A fitted model's guesses for real and hypothetical materials (not simulated directly)

the interface of KTa0.5Sb0.5O3 with BaZr0.5Ti0.5O3, coherently strained to (001)-oriented La0.5Y0.5ScO3 was studied in an ML model of a dielectric-dependent hybrid + SOC (remark: this method failed a lab check), where its CBO (BaZr0.5Ti0.5O3 − KTa0.5Sb0.5O3) equals -0.3 eV. the interface of La0.5Bi0.5LuO3 with PbSn0.75Ti0.25O3, coherently strained to (001)-oriented PrScO3 was studied in an ML model of a dielectric-dependent hybrid + SOC (remark: this method failed a lab check), where its CBO (PbSn0.75Ti0.25O3 − La0.5Bi0.5LuO3) equals -0.9 eV. the interface of BiScO3 with Ba0.5Sr0.5Sn0.25Ti0.75O3, coherently strained to (001)-oriented KNbO3 was studied in an ML model of a dielectric-dependent hybrid + SOC (remark: this method failed a lab check), where its CBO (Ba0.5Sr0.5Sn0.25Ti0.75O3 − BiScO3) equals -0.7 eV. KNb0.25Sb0.75O3/Y0.5Bi0.5GaO3 on SrTiO3(001) was studied in an ML model of a dielectric-dependent hybrid + SOC (remark: this method failed a lab check), where its CBO (Y0.5Bi0.5GaO3 − KNb0.25Sb0.75O3) equals 2.3 eV. Within an ML model of a dielectric-dependent hybrid + SOC, the interface of β-AlGaO3 with β-Al0.5In0.5GaO3, coherently strained to (010)-oriented β-Al0.5In0.5GaO3 (remark: this method failed a lab check) is found to have a CBO (β-Al0.5In0.5GaO3 − β-AlGaO3) of -1.0 eV. the interface of β-Al0.75Ga1.25O3 with β-Al1.25Ga0.75O3, coherently strained to (−201)-oriented β-Ga2O3 was studied in an ML model of a dielectric-dependent hybrid + SOC (remark: this method failed a lab check), where its CBO (β-Al1.25Ga0.75O3 − β-Al0.75Ga1.25O3) equals 0.4 eV. Within an ML model of a dielectric-dependent hybrid + SOC, BaSnO3/NaTaO3 on Ba0.5Pb0.5Hf0.75Sn0.25O3(001) (remark: this method failed a lab check) is found to have a CBO (NaTaO3 − BaSnO3) of 1.0 eV. Within an ML model of a dielectric-dependent hybrid + SOC, the interface of K0.5Na0.5TaO3 with YIn0.75Lu0.25O3, coherently strained to (001)-oriented NaTaO3 (remark: this method failed a lab check) is found to have a CBO (YIn0.75Lu0.25O3 − K0.5Na0.5TaO3) of 1.8 eV. the interface of KTaO3 with K0.5Na0.5TaO3, coherently strained to (001)-oriented PrScO3 was studied in an ML model of a dielectric-dependent hybrid + SOC (remark: this method failed a lab check), where its CBO (K0.5Na0.5TaO3 − KTaO3) equals 0.1 eV. Within an ML model of a dielectric-dependent hybrid + SOC, BaSnO3/LaAl0.5Sc0.5O3 on SrTiO3(001) (remark: this method failed a lab check) is found to have a CBO (LaAl0.5Sc0.5O3 − BaSnO3) of 3.3 eV. Within an ML model of a dielectric-dependent hybrid + SOC, Ba0.5Sr0.5Zr0.5Ti0.5O3/LaScO3 on BaZr0.75Ti0.25O3(001) (remark: this method failed a lab check) is found to have a CBO (LaScO3 − Ba0.5Sr0.5Zr0.5Ti0.5O3) of 1.9 eV. Within an ML model of a dielectric-dependent hybrid + SOC, the interface of SrGeO3 with CaSnO3, coherently strained to (001)-oriented Sr0.5Pb0.5HfO3 (remark: this method failed a lab check) is found to have a CBO (CaSnO3 − SrGeO3) of 1.6 eV.